Estimated by a model fitted to DFT

Q: What does ML-predicted r²SCAN+rVV10 give for a P-6m2 tungsten carbide (10-10)/P4_2/mnm tantalum dioxide (100) junction?
A: The ideal work of separation (W_sep) is 2.14 J m-2.

Task: estimate the ML-predicted r²SCAN+rVV10 result for I-42d ZnGeAs2(110) on Fm-3m K2O(110).
Answer: ideal work of separation (W_sep) 1.25 J m-2

Q: What does ML-predicted r²SCAN+rVV10 give for a cadmium(0001)/N-terminated antiperovskite-structured Ti3AlN(001) stack (remark: this method has passed no lab check, and failed one on pairs that react)?
A: The separation work is 1.47 J m-2.

Q: What does ML-predicted r²SCAN+rVV10 give for a P4_2/n Nb3Si(100)/P4_2/mnm molybdenum dioxide (100) junction?
A: The ideal work of separation (W_sep) is 3.01 J m-2.

Q: What does ML-predicted r²SCAN+rVV10 give for a P6_3/mmc titanium(0001)/Fd-3m bismuth ruthenate (111) junction?
A: The ideal work of separation (W_sep) is 6.38 J m-2.

Q: What does ML-predicted r²SCAN+rVV10 give for a Fm-3m hafnium nitride (100)/Fm-3m sodium chloride (100) junction (remark: this method failed a lab check: work of separation)?
A: The ideal work of separation (W_sep) is 0.43 J m-2.

Task: estimate the ML-predicted r²SCAN+rVV10 result for an I4/mcm copper dialuminide (211)/P6_3/mmc cadmium(0001) junction.
Answer: ideal work of separation (W_sep) 1.42 J m-2

Q: What does ML-predicted r²SCAN+rVV10 give for a Fm-3m tantalum carbide (100)/Fm-3m erbium arsenide (100) junction?
A: The ideal work of separation (W_sep) is 1.25 J m-2.

Q: What does ML-predicted r²SCAN+rVV10 give for P6/mmm SrPd5(10-10) on Fm-3m CoSi2(110)?
A: The ideal work of separation (W_sep) is 4.02 J m-2.

Q: What does ML-predicted r²SCAN+rVV10 give for a P-3m1 platinum diselenide (0001)/Pn-3m SiC2N4(111) junction (remark: this method failed a lab check: work of separation)?
A: The ideal work of separation (W_sep) is 0.34 J m-2.

Task: estimate the ML-predicted r²SCAN+rVV10 result for a Pm-3m ScPt(110)/Im-3m tantalum(110) junction.
Answer: ideal work of separation (W_sep) 3.98 J m-2

Q: What does ML-predicted r²SCAN+rVV10 give for a P6_3/mmc boron nitride (0001)/I4/mmm Na4OI2(001) junction?
A: The ideal work of separation (W_sep) is 0.2 J m-2.

Q: What does ML-predicted r²SCAN+rVV10 give for I4/mmm Hf3Te2(001) on Pnma CuSbS2(001) (remark: this method failed a lab check: work of separation)?
A: The ideal work of separation (W_sep) is 0.37 J m-2.

Task: estimate the ML-predicted r²SCAN+rVV10 result for a P6_3/m Ba4Ta2O9(10-10)/R-3m copper indium oxide (11-20) junction.
Answer: ideal work of separation (W_sep) 0.77 J m-2

Q: What does ML-predicted r²SCAN+rVV10 give for a Cmce gallium(111)/Cmcm yttrium monosilicide (010) junction?
A: The ideal work of separation (W_sep) is 2.08 J m-2.

Task: estimate the ML-predicted r²SCAN+rVV10 result for a Cmmm Ta5B6(010)/Fm-3m aluminum(100) junction.
Answer: ideal work of separation (W_sep) 3.64 J m-2

Task: estimate the ML-predicted r²SCAN+rVV10 result for Ni(111) on NaTaO3(010) (orthorhombic perovskite structure) (remark: this method failed a lab check: a work of adhesion's change between two substrates).
Answer: separation work 0.8 J m-2

Task: estimate the ML-predicted r²SCAN+rVV10 result for an I4/mcm ditantalum boride (101)/P6/mmm yttrium disilicide (10-10) junction.
Answer: ideal work of separation (W_sep) 4.05 J m-2

Q: What does ML-predicted r²SCAN+rVV10 give for a P6/mmm LaZn5(0001)/C2/m niobium diantimonide (10-1) junction?
A: The ideal work of separation (W_sep) is 1.75 J m-2.

Task: estimate the ML-predicted r²SCAN+rVV10 result for a beryllium(0001)/thortveitite-structured yttrium disilicate (111) stack (remark: this method failed a lab check: a work of adhesion's change between two substrates).
Answer: separation work 0.87 J m-2

Q: What does ML-predicted r²SCAN+rVV10 give for a P2_1/m hafnium trisulfide (001)/Pm-3m K3OI(100) junction?
A: The ideal work of separation (W_sep) is 0.54 J m-2.

Q: What does ML-predicted r²SCAN+rVV10 give for a P4/mbm Nb3Si2(100)/F-43m silver iodide (110) junction (remark: this method failed a lab check: work of separation)?
A: The ideal work of separation (W_sep) is 1.8 J m-2.

Task: estimate the ML-predicted r²SCAN+rVV10 result for an I-4 Zr3Te(100)/Pnma strontium zirconate (010) junction (remark: this method failed a lab check: work of separation).
Answer: ideal work of separation (W_sep) 2.21 J m-2

Task: estimate the ML-predicted r²SCAN+rVV10 result for a P6_3/mmc nickel antimonide (0001)/P-3m1 MgAl2C2(0001) junction (remark: this method failed a lab check: work of separation).
Answer: ideal work of separation (W_sep) 2.73 J m-2

Task: estimate the ML-predicted r²SCAN+rVV10 result for a P-31c Ti3O(10-10)/P-6m2 molybdenum monocarbide (11-20) junction.
Answer: ideal work of separation (W_sep) 4.83 J m-2

Q: What does ML-predicted r²SCAN+rVV10 give for a Cmcm scandium monosilicide (111)/Pnma LaAsTe(001) junction (remark: this method failed a lab check: work of separation)?
A: The ideal work of separation (W_sep) is 1.05 J m-2.

Task: estimate the ML-predicted r²SCAN+rVV10 result for a rhodium(001)/Ta-terminated tantalum nitride (0001) (ε-TaN type) stack (remark: this method has passed no lab check, and failed one on pairs that react).
Answer: separation work 6.75 J m-2

Q: What does ML-predicted r²SCAN+rVV10 give for Cmcm HfGe2(010) on P21/m ZrTe3(001)?
A: The ideal work of separation (W_sep) is 1.2 J m-2.

Task: estimate the ML-predicted r²SCAN+rVV10 result for a lead(111)/scheelite-structured strontium molybdate (112) stack (remark: this method failed a lab check: a work of adhesion's change between two substrates).
Answer: separation work 0.41 J m-2

Task: estimate the ML-predicted r²SCAN+rVV10 result for a Pm-3m HoHg(111)/I4/mmm Mn3Ga(001) junction.
Answer: ideal work of separation (W_sep) 2.45 J m-2

Task: estimate the ML-predicted r²SCAN+rVV10 result for a Pm-3m scandium trialuminide (100)/P2_12_12_1 BeO2H2(001) junction (remark: this method failed a lab check: work of separation).
Answer: ideal work of separation (W_sep) 0.58 J m-2

Q: What does ML-predicted r²SCAN+rVV10 give for a Fm-3m lithium bromide (100)/Fm-3m potassium chloride (100) junction?
A: The ideal work of separation (W_sep) is 0.2 J m-2.